Throughout this document, values are a machine-learned model's estimates of what the named functional would produce, not calculations or measurements. Some random noise has been added.

Turning to one Sc atom in place of a host Si atom and substitutional Te in adjacent positions in the Si (Fd-3m) lattice, the ML-HSE06 binding energy (separated minus paired, all defects neutral) amounts to 2.54 eV.
Applied to the complex formed when an interstitial Ti atom joins a complex of one vacancy and three Bi on adjoining lattice sites in Si, ML-HSE06 gives the interstitial trapping energy (energy before capture minus energy after, neutral charge states throughout) as about 1.5 eV.
The ML-HSE06 prediction for the binding energy (separated minus paired, all defects neutral) of the nearest-neighbour configuration of Mg on a host lattice site and S at a site normally held by Si in Si is about 2.90 eV.
Within ML-HSE06, the pair binding energy (energy of the isolated neutral defects minus that of the neutral pair) for interstitial vanadium in the first coordination shell of Au at a site normally held by Si in SiGe (F-43m) comes to about 1.8 eV.
The predicted binding energy (neutral pair relative to its separate neutral parts, positive if bound) for Co occupying one Ge site and B at an interstitial site side by side in germanium, using ML-HSE06, is about 2.79 eV.
According to ML-HSE06, the binding energy (drop in energy from two distant neutral defects to one neutral pair) for a pair of adjacent defects in SiGe, ordered as zinc blende (the real alloy is random) comprising the Re_Ge substitutional defect and an interstitial Sc atom equals 2.43 eV.
For germanium containing a single C interstitial attached to a single As2V defect, ML-HSE06 gives the sequential binding energy (energy with which the preformed neutral cluster holds one further neutral interstitial) as 2.6 eV.
If you need the complex binding energy (sum of the two neutral formation energies minus that of the neutral pair) for Al on the Ge sublattice and B at an interstitial site in adjacent positions in the Ge lattice, ML-HSE06 gives 0.45 eV.
For a vacancy decorated with three Al and one P on adjacent substitutional sites in Si (Fd-3m), the total neutral-cluster binding energy expected from ML-HSE06 is 4.80 eV.
For interstitial Pt immediately neighbouring Hf at a site normally held by Si in SiGe, the ML-HSE06 defect binding energy (pair and separate parts all uncharged, positive means bound) is about 1.7 eV.
[ML-HSE06] The incremental interstitial binding energy for the defect in germanium made by adding a single Ru interstitial to a vacancy decorated with one Bi on adjacent substitutional sites (remark: all defects neutral) is 2.9 eV.
ML-HSE06 puts the neutral-interstitial binding energy for a single SV defect in germanium with the Fe interstitial attached at about 3.25 eV.
Next is the nearest-neighbour pair of a substitutional Te atom and Sn substituting for Si in Si (Fd-3m), where ML-HSE06 puts the neutral binding energy (referenced to the two isolated neutral defects, positive if pairing is favoured) at about 0.5 eV.
Our ML-HSE06 estimate of the neutral complex binding energy for Ba occupying one Si site adjacent to one Cu atom in an interstitial position in SiGe (F-43m) is 2.3 eV.
